# Properties predicted by machine learning for real and hypothetical materials

According to ML-HSE, a germanium dopant on a phosphorus site in SrP2 in #14 (remark: further charges may be stable) has an ε(0/-1) − Ev of 0.7 eV. According to ML-HSE, interstitial F in K4HgF6 in Pmc21 (remark: further charges may be stable) has an ε(0/-1) − Ev of 1.4 eV. At the ML-r2SCAN+rVV10 with HSE06 band edges level, a lithium dopant on a cadmium site in Ag2CdGeTeSe3 in #8 (remark: further charges may be stable) shows an ε(0/-1) − Ev of 0.1 eV. At the ML-HSE level, a carbon dopant on a nitrogen site in ordered Ga0.75Al0.25N in #8 (remark: further charges may be stable) shows an ε(0/-1) − Ev of 1.0 eV.